compound, space group, functional, tensile modulus [GPa]
Ge35Hf37, Cmc2_1, ML-DFT (r2SCAN), 188
TmCuAsO, P4/nmm, ML-DFT (r2SCAN), 98
LiCa2F5, Cmcm, ML-DFT (r2SCAN), 66
Zn2Cd4Ge2Te5Se3, P2_1/c, ML-r²SCAN+rVV10, 40.3
AgAlGeTe4, I-4, ML-r²SCAN+rVV10, 45.2
Ir5In, P6/mmm, ML-DFT (r2SCAN), 280
KIrSb, P4/nmm, ML-DFT (r2SCAN), 36.8
Cu12Sb3GeS16, Amm2, ML-DFT (r2SCAN), 79
Gd3ONS2, C2/m, ML-DFT (r2SCAN), 119
BZr2Bi, Cmcm, ML-DFT (r2SCAN), 134
SrCo7Si3, P4/nmm, ML-DFT (r2SCAN), 133
CsSSbO6, P312, ML-DFT (r2SCAN), 64
SrAl2Mn2O7, I4mm, ML-r²SCAN+U, 191
Co3As2Te2, C2/m, ML-DFT (r2SCAN), 149
NaNbTeO6, R3, ML-DFT (r2SCAN), 148
TlZrNbN3, Cmcm, ML-DFT (PBEsol), 136